Compound, Method, Remark, Formation energy E_f [eV atom⁻¹]
amorphous Hf63Ge33Y4 oxide, ML-r2SCAN+rVV10, a learned potential made the glass, -3.1
amorphous Al₀.₄₉Si₀.₄₄B₀.₀₇O₁.₇₂, ML-r2SCAN+rVV10, a learned potential made the glass, -3.0
amorphous C₈₈H₅In₇ (ρ = 2.801 g/cm³), ML-r2SCAN+rVV10, a learned potential made the glass, 0.6
amorphous B₀.₄₈Si₀.₂₈Nb₀.₂₄O₁.₈₈, ML-r2SCAN+rVV10, a learned potential made the glass, -2.7
amorphous Ge₀.₅₈Si₀.₂₂Al₀.₁₄Zn₀.₀₆O₁.₈₇, ML-r2SCAN+rVV10, a learned potential made the glass, -2.2
amorphous Mg₀.₇₉Sn₀.₁₁Ga₀.₁O₁.₁₆, ML-r2SCAN+rVV10, a learned potential made the glass, -2.6
amorphous N₂₁O₅Si₇₄ (ρ = 2.220 g/cm³), ML-r2SCAN+rVV10, a learned potential made the glass, -0.3
amorphous Hf₀.₅₂Sc₀.₄₈OxNy (N/(N+O) = 0.84), ML-r2SCAN+rVV10, a learned potential made the glass, -2.2
amorphous Sb₄₄Se₂₇Te₂₉, ML-r2SCAN+rVV10, a learned potential made the glass, -0.1
amorphous B₂₁Co₇₅Sc₄, ML-r²SCAN, a learned potential made the glass, 0.0
amorphous Ni₄₄P₃₂Si₂₄, ML-r²SCAN, a learned potential made the glass, -0.2
amorphous Si73Hf16B11 oxide, ML-r2SCAN+rVV10, a learned potential made the glass, -3.0